Estimated by a model fitted to DFT

| formula | symmetry | system | method | remark | (+1/0) charge transition level above the VBM [eV] |
|---|---|---|---|---|---|
| rutile germanium oxide | P42/mnm | Ge-site Si paired with Ge-site Li (Si_{Ge}–Li_{Ge}) | surrogate HSE06 hybrid DFT | shallow levels aren't counted | 0.54 |